Machine-learning estimates, not calculations

We ran estimated r2SCAN+rVV10 on P63/mmc Er(10-10) on Cmcm ScGe(001) and found that its interfacial work of separation is 2.34 J m⁻².

We ran estimated r2SCAN+rVV10 on the CaZrO₃(001)/GaAs(110) interface and found that its interfacial work of separation is 1.24 J m⁻².